Estimates, from a fitted model

For each compound: ML-estimated incompressibility [GPa]; ML-estimated volume per atom [Å³ per atom]; ML-estimated enthalpy of formation ΔH_f [eV atom⁻¹]; ML-estimated Debye temperature [kelvin]
Li2Sn3S4 is 30.0, 22.3, -0.79, 250
InSb0.95As0.05 is 47.3, 33.8, -0.16, 210
Sr3MgTe4 is 37.7, 34.1, -1.73, 210
Tc4Y is 199, 17.02, -0.07, 260
FeNO3 (Pnma) is 61, 11.37, -0.79, 400
Y0.99La0.01As0.994P0.006O4 is 142, 13.01, -2.72, 490
LaZnO3 is 145, 12.39, -2.74, 400
Cl0.06H0.14O1.4Sm is 132, 15.07, -3.57, 370
Co2TeSe is 71, 17.26, -0.25, 240
KRhGeO4 (P6_3) is 79, 14.19, -1.69, 370
bismuth phosphide is 43.8, 25.9, -0.02, 180
Na0.54Ca0.46Mg0.6Ti0.4Si2O6 is 109, 11.57, -3.13, 650
W1.96Mn0.04B is 356, 12.22, -0.24, 450
LiTb7Hf6O23 is 167, 12.98, -3.80, 440
GdPd2.85Se0.15B0.44 is 140, 16.14, -0.82, 240
Eu2O4Pr is 117, 15.56, -3.50, 350